{"compound": "Mg2GeO3(OH)2 (10-10) surface", "space_group": "P31m", "method": "ML-r2SCAN+rVV10", "valence band maximum below the vacuum level [eV]": 6.21}
{"compound": "Li3Sn3Sb3S9O5", "space_group": "C2/c", "method": "ML-r2SCAN+rVV10", "ΔEf [eV atom⁻¹]": -1.08}